orthorhombic Sr3Ti [Imma]
functional: ML-r2SCAN
total density of states (TDOS) at E_F: 0.82 per eV per atom

La2Zr4AgTeS8 [F-43m]
functional: ML-r2SCAN
total density of states (TDOS) at E_F: 0.396 per eV per atom